Within ML-r²SCAN+rVV10, amorphous Ge15S57Se15Te13 (remark: a learned potential made the glass) is found to have a formation energy E_f of -0.1 eV per atom.

Within ML-r²SCAN+rVV10, amorphous As13S87 (remark: a learned potential made the glass) is found to have a formation energy E_f of 0.0 eV per atom.

amorphous As11Ge8Se67Te14 was studied in ML-r²SCAN+rVV10 (remark: a learned potential made the glass), where its formation energy E_f equals 0.0 eV per atom.

BN:H glass (71 at.% B, 17 at.% N and 12 at.% H, ρ = 2.915 g/cm³) was studied in ML-r²SCAN+rVV10 (remark: a learned potential made the glass), where its formation energy E_f equals -0.1 eV per atom.

Si27.3Sr9.1O63.6 glass was studied in ML-r²SCAN+rVV10 (remark: a learned potential made the glass), where its formation energy E_f equals -3.1 eV per atom.

In28.1Te9.9O62 glass was studied in ML-r²SCAN+rVV10 (remark: a learned potential made the glass), where its formation energy E_f equals -1.7 eV per atom.

Within ML-r²SCAN+rVV10, BCN glass (atomic ratio B:C:N = 12:68:20, ρ = 2.510 g/cm³) (remark: a learned potential made the glass) is found to have a formation energy E_f of 0.1 eV per atom.

Within ML-r2SCAN, CoSiBP glass (atomic ratio Co:Si:B:P = 58:9:14:19) (remark: a learned potential made the glass) is found to have a formation energy E_f of -0.2 eV per atom.

SiN:H glass (66 at.% Si, 15 at.% N and 19 at.% H, ρ = 3.081 g/cm³) was studied in ML-r²SCAN+rVV10 (remark: a learned potential made the glass), where its formation energy E_f equals 0.0 eV per atom.

Within ML-r²SCAN+rVV10, SiCOH glass (atomic ratio Si:C:O:H = 51:31:4:14, ρ = 2.374 g/cm³) (remark: a learned potential made the glass) is found to have a formation energy E_f of 0.0 eV per atom.

Sr19Hf12Al10.4O58.6 glass was studied in ML-r²SCAN+rVV10 (remark: a learned potential made the glass), where its formation energy E_f equals -3.4 eV per atom.

amorphous Al63Si29N8 at 2.310 g/cm³ was studied in ML-r²SCAN+rVV10 (remark: a learned potential made the glass), where its formation energy E_f equals 0.0 eV per atom.